Machine-learning estimates, not calculations

compound & symmetry & system & method & result \\
\hline
rutile GeO2 & P42/mnm & Ni_i-Ni_i pair & estimated HSE06 & binding energy (positive if they attract) (Ni_i(+2) + Ni_i(+2) → Ni_i–Ni_i(+4)) -1.34 eV \\
rock-salt MgO & - & Fe_Mg-Na_Mg complex & ML-predicted HSE06 & pair binding energy for a Fermi level at mid-gap 0.52 eV \\
zinc-blende SiGe & - & single In atom replacing Si and the Pd-on-Ge substitution on neighbouring sites, an ordered alloy & ML-predicted HSE06 & binding energy (positive if they attract) (In_Si(-1) + Pd_Ge(0) → In_Si–Pd_Ge(-1)) 0.44 eV \\
Si2N2O & Cmc21 & Ti on Si's site next to Y on Si's site & ML-predicted HSE06 & association energy for Ti_Si(-2) + Y_Si(-1) → Ti_Si–Y_Si(-3) -0.9 eV \\
wurtzite ZnO & - & Co atom at an interstitial site beside S on the O site & ML-HSE06 & complex binding energy with E_F at mid-gap 0.08 eV \\
beta-Si3N4 & P63/m & Mn at an interstitial site directly beside Al on the Si sublattice & ML-HSE06 & binding energy (positive if they attract) (Al_Si(-1) + Mn_i(0) → Al_Si–Mn_i(-1)) 0.19 eV \\
cubic BN & - & Sn_B-K_i complex & surrogate HSE06 & binding energy with pair and constituents neutral 2.05 eV \\
monoclinic HfO2 & - & vacant Hf site adjacent to Mn at an interstitial site & estimated HSE06 & fixed-charge binding energy (q = -1) 5.69 eV \\
zinc-blende InP & - & complex of a C_In substitution and a Fe atom occupying an In site & ML-HSE06 & binding energy (positive if they attract) (C_In(+1) + Fe_In(-1) → C_In–Fe_In(0)) 0.36 eV \\
HfZrO4 & Pc & complex of Sr substituting for Hf and Be substituting for Hf at nearest-neighbour separation, an ordered alloy & ML-HSE06 & binding energy at E_F = the conduction band's bottom -0.04 eV \\
θ-Al2O3 & C2/m & As_O-Ni_i complex & ML-HSE06 & binding energy (positive if they attract) (between neutral defects) 1.84 eV \\
α-quartz SiO2 & P3221 & chromium atom at an interstitial site paired with a potassium atom at an interstitial site & ML-estimated HSE06 & energy released by the reaction Cr_i(-1) + K_i(+1) → Cr_i–K_i(0) 1.96 eV \\